A fitted model's guesses for real and hypothetical materials (not calculations).

ML-DFT (r2SCAN) gives ErPd3S4 in Pm-3n a plasma frequency of 2.5 eV.
ML-r²SCAN with HSE06 band edges gives a native selenium interstitial (Se_i) in IrSiSe in P2_1/c (remark: further charges may be stable) a transition level above valence band (0/-1) of 1.3 eV.
ML-DFT (PBEsol) predicts that ZrIr4Zn2Sn in P4/mmm has a bulk modulus of 228 GPa.
ML-r²SCAN with HSE06 band edges predicts that zirconium replacing yttrium (ZrY) in YScS3O12 in C2/c (Δμ at the growth limit of lowest defect ΔH_f) (remark: further charges may be stable) has a formation energy with Fermi level in mid gap of 1.1 eV.